# Output of a DFT surrogate for materials that may not exist

* TaHf2 (P6/mmm), Hf migration by the vacancy mechanism, path: the easiest: ML-r2SCAN on a learned potential's paths migration barrier Em 0.9 eV
* Mo3C2P (#187), molybdenum vacancy hopping, path: the easiest: ML-r2SCAN on a learned potential's paths migration barrier Em 3.5 eV